Surrogate-model predictions

Formula  Functional  Remark  Result
I4/mmm VNi3(112)/I41md TaAs(101) stack  estimated r2SCAN+rVV10  -  work of separation per unit area 3.83 J/m^2
Cmc21 Bi2GeO5(110)/Pnma SrCO3(100) stack  estimated r2SCAN+rVV10  -  work of separation per unit area 0.77 J/m^2
P6222 NbSi2(10-10)/I41/amd Sn(100) stack  estimated r2SCAN+rVV10  -  work of separation per unit area 2.06 J/m^2
Pnnm NiSb2(010)/P6/mmm ScB2(11-20) stack  estimated r2SCAN+rVV10  -  work of separation per unit area 2.05 J/m^2
Pmmn Cu3Al(100)/P42/mnm MoO2(100) stack  estimated r2SCAN+rVV10  -  work of separation per unit area 1.47 J/m^2
Al(001) on MoB(110) (α-MoB structure)  estimated r2SCAN+rVV10  this method has passed no lab check, and failed one on pairs that react  interface separation energy 3.05 J/m^2
P4/nmm ZrSiS(001)/Fd-3m LuRh2(100) stack  estimated r2SCAN+rVV10  -  work of separation per unit area 2.22 J/m^2
Im-3m Fe(110)/P63/mcm Zr5Si3(10-10) stack  estimated r2SCAN+rVV10  -  work of separation per unit area 4.27 J/m^2